crystal; symmetry; theory; remark; highest Γ-point phonon frequency [cm-1]
LiBaAsO4; P31c; ML-r²SCAN; without LO-TO splitting; 879
C8H7BF4O2Si; P-1; ML-r²SCAN; without LO-TO splitting; 3064
RbSr(NH2)3; P2_1/c; ML-r²SCAN; without LO-TO splitting; 3595
Ag3GaSb2Te2S4; P-3m1; ML-r²SCAN; without LO-TO splitting; 283